The numbers that follow are not calculations or measurements: all are machine-learned estimates of what the specified method would give. Some random noise has been added.

Method: ML-estimated HSE06; property: binding energy (positive if they attract) (between neutral defects); structure: interstitial Pt next to interstitial Ti in diamond-cubic Ge (Fd-3m); value: 0.93 eV.
Note that the ML-estimated HSE06 complex binding energy for neutral defects (energy released on pairing) for substitutional Cu neighboring the F interstitial in diamond-cubic Ge is about 1.1 eV.
Within the ML-estimated HSE06 approximation, the neutral-interstitial binding energy for an interstitial gold atom trapped by a single N2V defect in Si takes the value 3.87 eV.
Turning to Co on Si's site next to Mg on Si's site in diamond cubic Si (Fd-3m), the ML-estimated HSE06 complex binding energy for neutral defects (positive if bound) amounts to 1.0 eV.
ML-estimated HSE06 puts the complex binding energy for neutral defects (energy cost of separating the pair) for a sulfur atom occupying a germanium lattice site neighboring a tantalum atom occupying a silicon lattice site in zinc blende SiGe (an ordered alloy) at 1.8 eV.
Note that the ML-estimated HSE06 interstitial trapping energy (energy before capture minus energy after, neutral charge states throughout) for diamond cubic silicon (Fd-3m) containing niobium at an interstitial site attached to the AlV complex is about 2.5 eV.
The ML-estimated HSE06 data give the binding energy (energy cost of separating the pair) for neutral pair from neutral constituents for substitutional Br paired with substitutional Sn in diamond-cubic Ge (Fd-3m, cubic) as about 1.0 eV.
Result for a H–Hf defect pair (H_Ge–Hf_Ge) in zinc blende SiGe (long-range-ordered alloy), ML-estimated HSE06 level, pair binding energy for neutral defects (positive if bound): about 2.1 eV.
For a system consisting of the vacancy-dopant cluster Te2AsV in diamond-cubic Ge, the ML-estimated HSE06 overall cluster binding energy (all species neutral, positive when more stable than the fully separated parts) is about 6.22 eV.
When a substitutional Cd impurity at the Si site complexed with a substitutional Co impurity at the Ge site in zinc blende SiGe (chemically ordered alloy) is treated with ML-estimated HSE06, the E$_{b}$ (neutral pair from neutral constituents, positive if bound) is 0.4 eV.
For the Bi–Fe complex (Bi_{Si}–Fe_{i}) in Si, ML-estimated HSE06 gives the E_bind (positive = bound) for neutral pair from neutral constituents as 0.1 eV.
The ML-estimated HSE06 value of the binding energy E_b (energy released on pairing) for neutral pair from neutral constituents for a complex of an interstitial Ta atom and As incorporated on the Ge sublattice in zinc blende Si₀.₅Ge₀.₅ (atomically ordered alloy) is 0.52 eV.
Density functional theory with ML-estimated HSE06 puts the E$_{bind}$ (neutral pair from neutral constituents, positive means attraction) for a defect pair of substitutional S on the Ge site and substitutional Zr on the Si site in zinc-blende SiGe (atomically ordered alloy) at 1.6 eV.
What does ML-estimated HSE06 give for the binding energy (positive if they attract) (between neutral defects) of Y on Ge's site next to interstitial H in diamond-cubic Ge (Fd-3m)? 2.0 eV.
Here the neutral-interstitial binding energy for the In2V cluster in diamond-cubic Ge (Fd-3m, #227) after capturing one nickel atom in an interstitial position is given by ML-estimated HSE06 as about 2.0 eV.
